Estimates, from a fitted model

Columns: ML-estimated bandgap [eV]; ML-estimated volume per atom V₀ [Å³]; ML-estimated thermal conductivity k [W/(m K)]; ML-estimated enthalpy of formation [eV/atom]; ML-estimated Young's modulus [gigapascals]
Rb2GeBr6: 2.41 32.4 0.58 -1.34 16.7
KAlS2: 4.48 25.1 2.3 -1.56 30.7
SrSnSe2: 1.24 28.9 1.0 -1.33 55
Ba2P3Se5O18: 5.04 14.63 1.7 -1.95 63
RbAg2PS4: 2.97 23.4 0.46 -0.60 38.3
Bi1.8Sb0.2Se3: 0.57 28.1 0.67 -0.28 45.0
Na1.2125K0.0375B7.25Pb3.5S15: 2.48 19.54 1.3 -0.59 40.7
trigonal Rb2Si(CoSe3)2 [#147]: 1.30 27.4 1.0 -0.78 26.7
LiCrSb3O8: 2.44 12.03 2.7 -1.84 145
K0.4Rb0.6YSe2: 3.13 29.6 2.3 -2.00 59
NdMnNO: 1.24 13.82 5.0 -2.02 139
Si0.068C0.0366Ge0.8794Sn0.016: 0.59 21.7 5.7 0.04 117
Li0.94Cu0.06SiB6: 2.17 9.04 19 -0.21 307
Li3As0.95P0.05: 1.79 15.95 3.9 -0.78 75
La0.94Ce0.06P3O9: 7.85 13.75 3.1 -2.87 77
ZrI2F14: 5.32 15.45 0.8 -2.27 24.5
triclinic Mn2VI2F14 [#2]: 2.52 15.43 1.0 -2.24 28.7
CsFeO4: 2.14 19.38 1.6 -1.15 18.6
Ru0.6Fe0.4O2: 0.54 10.32 12 -1.26 236
Cs2TeBr0.32Cl5.68: 2.73 32.0 0.43 -1.47 17.5
Mg2AgAsSe4: 1.77 23.5 0.59 -0.75 47.9
K0.92Na0.08Ca2Nb3O10: 3.55 13.72 1.8 -3.02 144
LuSr3O4Cl: 5.10 17.73 1.9 -3.31 108
Eu2ZnS6Se2O: 1.70 22.5 1.3 -1.22 53